The following values are all machine-learning estimates of the named functional's results, rather than calculations or measurements. Some random noise has been added.

In the ML-predicted DFT (r2SCAN) description of a film of Pb (001) on lithium niobate-type LiNbO$_3$ (11$\bar{2}$0) with 6.1 O atoms per square nanometre at the interface (remark: not checked against measurements), the relaxed film-substrate work of separation is 0.85 J m-2.
Evaluating the work of adhesion (energy per area to part the interface into relaxed surfaces, leaving the impurity where the energy is lower) for the TiN (001)/Al-terminated 211 MAX-type V$_2$AlC (0001) stack with 0.55 ML of N between the layers (remark: this method has passed no lab check, and failed one on pairs that react) with ML-predicted r2SCAN+rVV10 gives about 2.16 J m-2.
The ML-predicted r2SCAN+rVV10 result for the impurity-modified work of separation of the Cu (111)/B-terminated aluminium diboride-type NbB$_2$ (0001) junction incorporating an amount of O equivalent to 1/2 ML (remark: this method has passed no lab check, and failed one on pairs that react) is about 1.37 J m-2.
The short answer is that the ML-predicted r2SCAN+rVV10 relaxed work of separation (cost per unit area of detaching the film, with the impurity on the more favourable face) for Ni (111) deposited over Cl at 7.7 atoms per nm² on Si$_3$N$_4$ (0001) (α-silicon nitride type) (remark: this method failed its lab check) is 0.5 J m-2.
With ML-predicted DFT (r2SCAN), the relaxed work of separation (impurity left on the energetically preferred surface) for a layer of Tl (0001) on a substrate of HfO$_2$ (210) (polar orthorhombic hafnia type) with N at a dose of 4.4e14 cm^-2 sandwiched between them (remark: not checked against measurements) is 0.5 J m-2.
The ML-predicted r2SCAN+rVV10 result for the relaxed work of adhesion of NiAl (110) on Co2Si-type Ni$_2$Si (210) with a sheet density of 8.9e14 Mn atoms per cm² where the two meet (remark: this method has passed no lab check, and failed one on pairs that react) is about 3.55 J m-2.
Going by ML-predicted r2SCAN+rVV10, the work of separation (relaxed separated slabs minus the joined interface, per unit area, with the impurity on its preferred side) for the Cu (111)/aluminium diboride-type MgB$_2$ (10$\bar{1}$1) boundary decorated with an amount of Al equivalent to 3/4 ML (remark: this method has passed no lab check, and failed one on pairs that react) should be about 2.8 J m-2.
The separation energy per unit area (after relaxation, impurity kept on the side that minimizes the energy) obtained with ML-predicted r2SCAN+rVV10 for W (110) bonded to anti-CdI2-type Nb$_2$C (0001) with N at a coverage of 1/2 ML in between (remark: this method has passed no lab check, and failed one on pairs that react) is 4.4 J m-2.
ML-predicted DFT (r2SCAN) relaxed work of separation (cost per unit area of detaching the film, with the impurity on the more favourable face) for the Rh (001)/zircon-type ScPO$_4$ (100) stack with 7.0 atoms of O per square nanometre between the layers (remark: not checked against measurements): 0.4 J m-2.
Our ML-predicted r2SCAN+rVV10 estimate of the work of separation (relaxed, with the impurity staying on whichever surface gives the lower energy) for the interface between Re (0001) and wurtzite-type AlN (11$\bar{2}$0) containing 5.0e14 atoms/cm² of F (remark: this method failed its lab check) is 2.21 J m-2.
For a system consisting of Cu (001) on ζ-Fe2N-type V$_2$C (111) with 4.5 atoms of F per square nanometre trapped beneath the film (remark: this method has passed no lab check, and failed one on pairs that react), the ML-predicted r2SCAN+rVV10 separation energy per unit area (after relaxation, impurity kept on the side that minimizes the energy) is 1.5 J m-2.
With ML-predicted r2SCAN+rVV10, the relaxed separation work (lower of the values for leaving the impurity on the film or on the substrate) for the Na (110)/litharge-type SnO (001) junction incorporating 7.8 atoms/nm² of Cl (remark: this method failed a lab check: a work of adhesion's change between two substrates) is 0.18 J m-2.
For the interfacial work of separation (both surfaces relaxed, impurity retained by the one that binds it more strongly) of Co (0001) on fluorite-type CaF$_2$ (111) with 2.6 Cl atoms per square nanometre where the two meet (remark: this method failed a lab check: a work of adhesion's change between two substrates), ML-predicted r2SCAN+rVV10 yields about 0.48 J m-2.
Turning to Rh (111) bonded to TiO$_2$ (110) (rutile type) with an amount of Cl equivalent to 0.17 ML in between (remark: not checked against measurements), the ML-predicted DFT (r2SCAN) relaxed work of separation amounts to about 0.23 J m-2.
What does ML-predicted DFT (r2SCAN) give for the separation energy per unit area (after relaxation, impurity kept on the side that minimizes the energy) of the Sb (0001)/monazite-type LaPO$_4$ (010) interface after the addition of 9.3 atoms of B per square nanometre (remark: not checked against measurements)? about 0.0 J m-2.
